Ti2MoB2 (P4/mbm), (221) surface by ML-r²SCAN -> surface energy γ 3.20 J/m²
AgNbO4 (Cm), interstitial H by an ML model of the study of a defect (r2SCAN, against HSE06's band edges, with one trapped carrier's self-interaction removed) (remark: further charges may be stable) -> defect formation enthalpy at mid-gap EF under the growth conditions most favourable to the defect -0.11 eV